# Estimates from a network trained on simulations for real and hypothetical materials

amorphous Fe39Co34Ca27 by ML-DFT (r2SCAN) (remark: a learned potential made the glass; the modulus is about 15% above a fully relaxed glass's) → modulus of elasticity 61 GPa